| compound | space group | system | method | lattice contribution to the thermal diffusivity [mm²/s] |
|---|---|---|---|---|
| Sr3HfF10 | Cmcm | at 300 K | ML-r²SCAN | 0.6 |